# A fitted model's guesses (not first-principles results)

Ba16SiSn3Ge4 in P31m / ML-DFT (r2SCAN) / negative ratio of transverse to axial strain 0.250